Co₂Zn₃TiZr₃SiC₂ (P4/mmm, #123) by ML-DFT-r2SCAN => fractional change in magnetic moment per fractional change in volume 3.03
Sr₂Te₃O₈ (C2/c, #15) by ML-r2SCAN+rVV10 shifted to the HSE06 gap => long-wavelength refractive index 1.85
Co₂Ti₂SiC (Immm, #71) by ML-DFT-r2SCAN => magnitude of the spin polarisation P at the Fermi energy 0.7 %
SnBi₂Sb₄ (Immm, #71) by ML-r2SCAN+rVV10 => ρ × λ (worst axis) 20.4 ×10⁻¹⁶ Ω m²
Ga₆KGe₃SbS₆ (I-42d, #122), at 300 K by ML-r2SCAN+rVV10 => volumetric heat capacity at constant volume 1.62 MJ/(m³ K)
Bi₆Sn₁₅In₂La₁₀ (C2/m, #12) by ML-DFT-r2SCAN => A^U 0.58
Ca9Ag4Sn9Pt2 (Cm) by ML-DFT-r2SCAN => ε′(633 nm) 3.9
Rh₁₀Ag₂Sc (Fmmm, #69) by ML-DFT-r2SCAN => Fermi-level density of states 1.12 per eV per atom
YSn₂B₂Ir₃Ru₄ (Amm2, #38) by ML-DFT-r2SCAN => stiffness matrix element C12 148 GPa
Zn₃CdSe₄ (P-43m, #215), native Se interstitial, in the growth that favours it most by ML-r2SCAN with HSE06 band edges (remark: further charges may be stable) => E_form at the VBM (q = +2) 1.55 eV
Si₁₃H₁₅BrF₄As₂ (Cc, #9) by ML-r2SCAN + spin-orbit coupling => conduction-band spin splitting 0.3 meV
CrAsO₄ (P-6m2, #187), (0001)-oriented surface, from the bulk band edges by ML-DFT-HSE06 => EA 5.60 eV